Properties predicted by machine learning for possibly hypothetical materials (not calculations):

- KAs11 (No. 8): ML-HSE06 predicted band gap in the presence of spin-orbit coupling 1.51 eV
- Na5TcO6 (No. 110): ML-r2SCAN elastic stiffness C12 32 GPa
- Li2Sc6In3Ge5Pd12 (No. 156): ML-r2SCAN cohesive energy per atom with spin-orbit coupling (SOC) 4.48 eV atom⁻¹
- tetragonal Mo2N (100) on an ε-GaSe (0001) substrate: ML-r2SCAN+rVV10 with HSE06 band edges (remark: this method failed a lab check) hole injection barrier 1.24 eV
- Ti3SiAg9Rh3 (P21/m): ML-r2SCAN R_min at the reflectivity dip 53.3 %
- CaBi2(O2)(PO4)2 (No. 43): ML-r2SCAN predicted direct gap E_g,dir with spin-orbit coupling included 1.79 eV
- ZnV2(P2O7)2 (No. 2): ML-r2SCAN+U Debye temperature T_D 547 K
- Au3Pd2PtIn3 (No. 189): ML-r2SCAN cohesive energy (E_coh) 3.82 eV atom⁻¹
- La3NSe3 (No. 14): ML-r2SCAN α_e 2.11
- nickel orthotellurate (No. 148), Cl on the O site (ClO): ML-HSE06 (remark: further charges may be stable) (+/0) CTL below the CBM 0.70 eV
- CrInO4F (No. 12): ML-r2SCAN Debye temperature from the mean lattice vibrational frequency 729 K
- SmHO (P4/nmm), (201) surface: ML-r2SCAN (remark: 4f levels left out) predicted energy gap at the surface 2.54 eV
- Ba3CaPa2O9 (P-3m1): ML-r2SCAN shifted to the HSE06 gap with spin–orbit coupling n_⊥c (λ = 589 nm) 1.95
- SrZn2CoO4 (No. 121): ML-DD-r2SCANH with spin-orbit coupling minimum direct energy gap less the fundamental gap with the dielectric-dependent hybrid DD-r²SCANH 0.082 eV
- Sr2AlOsS6 (No. 12): ML-r2SCAN valence-band separation E_v1 − E_v2 within the VBM spin channel 0.110 eV
- KBaAsS4 (No. 2): ML-r2SCAN+rVV10 theoretical density 3.18 g/cm3